Learned estimates of DFT results for materials that may not exist

ML-r²SCAN+rVV10 run on LaAgSn (10-12) surface (No. 186) finished: surface energy σ = 1.13 J/m2
ML-r²SCAN+D3 run on amorphous Se0.53Ge0.29Si0.18 (remark: a learned potential made the glass) finished: formation energy = -0.19 eV per atom
ML-HSE06 run on Sr3B2Te6 (No. 15) finished: predicted bandgap = 1.79 eV
an ML model of a learned potential run on amorphous S0.87Si0.1Ge0.03 finished: mass density ρm = 1.89 g cm⁻³
ML-r²SCAN+rVV10 with HSE06 band edges run on Fm-3m Xe(110) on R-3m SrCN2(01-12) finished: Ev(film) - Ev(substrate) = -3.14 eV
ML-r²SCAN with hybrid band edges run on a-Ga0.7Ti0.3O1.65–4H-SiC interface (remark: a learned potential made the glass; this method failed a lab check) finished: Ec(insulator) - Ec(semiconductor) = -0.07 eV
ML-r2SCAN run on Bi2InSe (111) surface (No. 63) finished: workfunction = 4.10 eV
ML-r²SCAN+rVV10 run on Cs2AgSbBr6 (Fm-3m) finished: hole mass = 0.35 m_e